Estimated by a model fitted to DFT

crystal  theory  ideal work of separation (W_sep) [J/m²]
hexagonal Ta₅N₆(0001)/CrSi2-type TaGe₂(0001) junction  estimated r2SCAN+rVV10  3.11